Estimates only: a machine-learned model predicted what each named method would give, and no value below is a calculation or measurement. Some random noise has been added.

For a complex of a Sb-for-Cd substitution and the B interstitial in cadmium(II) telluride (CdTe), the binding energy Eb for neutral defects (isolated defects minus complex) expected from estimated hybrid DFT (HSE06) is about 1.9 eV.
For a Bi-on-N substitution adjacent to a Ti-on-Si substitution in beta-Si3N4, the binding energy (positive if they attract) (between neutral defects) expected from estimated hybrid DFT (HSE06) is about 0.95 eV.
We report the estimated hybrid DFT (HSE06) pair stabilization energy (energy saved by combining two neutral defects into a neutral complex) for a defect pair in single-layer WSe$_2$ with the Se monovacancy next to a single S atom replacing Se as 0.8 eV.
Checked the estimated hybrid DFT (HSE06) binding energy for neutral pair from neutral constituents (isolated defects minus complex) for an interstitial zinc atom adjacent to antimony replacing oxygen in α-SnO and got about 0.8 eV.
Checked the estimated hybrid DFT (HSE06) binding energy (positive if they attract) (between neutral defects) for a vacancy–tungsten defect pair (V_B–W_i) in cubic boron arsenide (F-43m, cubic) and got 3.3 eV.
When a single W vacancy adjacent to Ba substituting for W in single-layer WS$_2$ is treated with estimated hybrid DFT (HSE06), the pair dissociation energy (energy needed to split the neutral pair into isolated neutral defects) is 2.1 eV.
The predicted binding energy of the complex (positive if bound) for neutral pair from neutral constituents for the (Cd_Hf + Ru_Hf) complex in m-HfO2, using estimated hybrid DFT (HSE06), is 1.1 eV.
When S on O's site next to Te on O's site in α-quartz SiO2 (P3221) is treated with estimated hybrid DFT (HSE06), the binding energy (positive if they attract) (between neutral defects) is -0.45 eV.
Here the complex binding energy for neutral defects (energy cost of separating the pair) for an interstitial Ti atom neighboring a Mo-on-Be substitution in bromellite (BeO) is given by estimated hybrid DFT (HSE06) as 0.9 eV.
For the Ru–S complex (Ru_{i}–S_{O}) in o-hafnium(IV) oxide (Pca21), the association energy (> 0 is attractive) for neutral pair from neutral constituents expected from estimated hybrid DFT (HSE06) is 0.80 eV.
